Surrogate-model predictions

beta-Ga2O3 (C2/m), N on O's site next to interstitial O / surrogate HSE06 (remark: shallow levels aren't counted) / +3/+2 level, VBM-referenced: 1.23 eV
h-BN, complex of the Zr_B substitutional defect and F on the N sublattice at nearest-neighbour separation / ML-estimated HSE06 (remark: shallow levels aren't counted) / position of the -1/-2 level above the VBM: 5.43 eV
zinc-blende InP, nearest-neighbor pair of a Zn atom occupying an In site and W on the In site / ML-HSE06 (remark: shallow levels aren't counted) / transition level above valence band (+1/0): 0.97 eV
ferroelectric orthorhombic hafnia, complex of vanadium at an interstitial site and an oxygen monovacancy / surrogate hybrid DFT (HSE06) (remark: shallow levels aren't counted) / ε(+5/+4) − Ev: 2.26 eV
diamond-cubic Ge (Fd-3m), Cl_i defect with the Sb_Ge substitutional defect as its nearest neighbour / ML-HSE06 (remark: shallow levels aren't counted) / E(+1/0) − E_VBM: 0.41 eV
romarchite (SnO), nearest-neighbour pair of one Mg atom in place of a host Sn atom and the Cl interstitial / ML-HSE06 (remark: shallow levels aren't counted) / location of ε(+1/-1) above the valence band edge: 0.23 eV
HfZrO4 (Pc), Li substituting for Hf paired with Zn substituting for Hf, an ordered alloy / ML-HSE06 (remark: shallow levels aren't counted) / ε(-3/-5) − E_V: 2.15 eV
InGaZnO4 (P2/m), Be on In's site next to a vacancy of Zn, an ordered alloy / ML-predicted HSE06 (remark: shallow levels aren't counted) / transition level above valence band (-2/-3): 1.77 eV
α-quartz SiO2, S_O substitutional defect with Se substituting for O as its nearest neighbour / ML-predicted HSE06 (remark: shallow levels aren't counted) / thermodynamic +2/+1 level above the valence band: 1.58 eV
silicon, first-neighbour pair formed by Y substituting for Si and a single C atom replacing Si / estimated HSE06 (remark: shallow levels aren't counted) / +1/0 level relative to the VBM: 0.23 eV
α-Al2O3, 1NN complex of Te substituting for O with one Cl atom in place of a host O atom / estimated HSE06 (remark: shallow levels aren't counted) / thermodynamic charge transition level (+5/+4) from the valence band: 0.16 eV
wurtzite AlN (P63mc), interstitial C beside a Sn atom occupying an Al site / surrogate HSE06 (remark: shallow levels aren't counted) / E(-1/-3) − E_VBM: 5.28 eV
hexagonal La2O3, C_O-Ti_La pair / ML-HSE06 (remark: shallow levels aren't counted) / thermodynamic +7/+5 level above the valence band: 2.24 eV
wurtzite GaN, first-neighbour pair formed by the Zn_Ga substitutional defect and Cd at a site normally held by Ga / ML-predicted HSE06 (remark: shallow levels aren't counted) / transition level above valence band (-1/-2): 1.23 eV
baddeleyite (ZrO2), nearest-neighbor pair of Re on the Zr site and Ca replacing a Zr atom / ML-estimated HSE06 (remark: shallow levels aren't counted) / E(+1/0) − E_VBM: 2.58 eV
4H-SiC (P63mc), Sc occupying one Si site paired with N at an interstitial site at nearest-neighbour distance / ML-predicted HSE06 (remark: shallow levels aren't counted) / position of the +1/0 level above the VBM: 0.62 eV
fluorite CaF2, C interstitial in the first coordination shell of a single Lu atom replacing Ca / surrogate HSE06 (remark: shallow levels aren't counted) / thermodynamic charge transition level (-1/-2) from the valence band: 9.21 eV
beta-Si3N4 (P63/m), substitutional Be on the Si sublattice next to an O atom at an interstitial site / estimated HSE06 (remark: shallow levels aren't counted) / transition level above valence band (0/-1): 1.01 eV
rutile SnO2 (P42/mnm), La atom occupying a Sn site next to Si replacing a Sn atom / ML-predicted HSE06 (remark: shallow levels aren't counted) / 0/-1 level relative to the VBM: 1.22 eV
zinc-blende SiGe, As on Si's site next to interstitial Li, an ordered alloy / ML-estimated HSE06 (remark: shallow levels aren't counted) / energy of the +2/0 transition above the valence band top: 0.84 eV
bixbyite Y2O3, nearest-neighbor pair of an extra, interstitial Be atom and As substituting for O / surrogate HSE06 (remark: shallow levels aren't counted) / thermodynamic +5/+3 level above the valence band: 1.35 eV
CuAu-I ordered InGaAs2 (P-4m2), Al on In's site next to P on In's site, an ordered alloy / ML-HSE06 (remark: shallow levels aren't counted) / +1/0 charge-state transition energy above the VBM: 0.56 eV
zinc-blende GaAs, Ag_Ga substitution next to B at a Ga site / surrogate HSE06 (remark: shallow levels aren't counted) / energy of the -1/-2 transition above the valence band top: 0.62 eV
wurtzite ZnO, As on O's site next to Li on Zn's site / surrogate HSE06 (remark: shallow levels aren't counted) / thermodynamic charge transition level (+1/0) from the valence band: 1.05 eV
zinc-blende ZnS, S on Zn's site next to a vacancy of Zn / ML-estimated HSE06 (remark: shallow levels aren't counted) / thermodynamic 0/-1 level above the valence band: 1.15 eV
anatase TiO2, complex of a single Sc atom replacing Ti and C substituting for O at nearest-neighbour separation / ML-estimated HSE06 (remark: shallow levels aren't counted) / +3/+1 level relative to the VBM: 3.23 eV
periclase (MgO), complex of one Hf atom in place of a host Mg atom and the C interstitial at nearest-neighbour separation / ML-HSE06 (remark: shallow levels aren't counted) / transition level above valence band (+3/+2): 2.09 eV
C (Fd-3m), Si on C's site next to interstitial C / ML-estimated HSE06 (remark: shallow levels aren't counted) / -1/-2 level relative to the VBM: 4.59 eV
cubic BAs, Mn on B's site next to a vacancy of As / ML-predicted HSE06 (remark: shallow levels aren't counted) / 0/-1 level relative to the VBM: 1.02 eV